| compound | space group | system | functional | remark | result |
|---|---|---|---|---|---|
| Lu2Mn9Al2B6O24 | Cm | - | ML-r2SCAN+U | - | formation energy -2.66 eV/atom |
| Rb2NaTaO4 | Cmc21 | (010) surface | ML-r2SCAN meta-GGA | - | ionization energy 4.33 eV |
| CaGeS3 | C2/m | Cl on S's site | ML-r2SCAN+rVV10 with HSE06 band edges | further charges may be stable | (0/+1) CTL above the VBM 1.88 eV |
| ZrSnF6 | P2/c | Mn-on-Zr substitution | ML-HSE06 hybrid DFT | further charges may be stable | (0/+1) CTL above the VBM 0.32 eV |